Estimates from a network trained on simulations for materials that may not exist

ML-r2SCAN+rVV10 gives a-In2O3-SiO2-GeO2 (29 mol% In2O3 and 27.1 mol% GeO2, balance SiO2) (remark: a learned potential made the glass) a dens. of 4.73 g/cc.

ML-r2SCAN meta-GGA predicts that PtSi on CdSe(0001) has an interface energy per unit area of 0.84 J m-2.

ML-r2SCAN meta-GGA gives the (001) surface of Ca2Ti2InB18W15 [Cmcm] a vacuum work function of 2.99 eV.

ML-r2SCAN+D3 predicts that a-Se79Si21 (remark: a learned potential made the glass) has a per-atom formation energy of -0.22 eV/atom.

ML-r2SCAN meta-GGA predicts that Sc dissolved in Cu at 500 K has a Gibbs free energy of grain boundary segregation of -0.84 eV.

ML-r2SCAN with HSE06's shift gives a-Al0.45Ba0.31Si0.24OxNy (N/(N+O) = 0.05) (remark: a learned potential made the glass; this method failed a lab check) a predicted Eg (Tauc) of 5.30 eV.

ML-r2SCAN+rVV10 predicts that the TiC(100)–single-layer WSi2N4 interface has a work per unit area to rigidly separate the interface of 0.40 J m-2.

ML-HSE06 hybrid DFT gives O vacancy in MgSi2O5 [P-1] (remark: further charges may be stable) an acceptor ionization energy (0/1-) of 6.77 eV.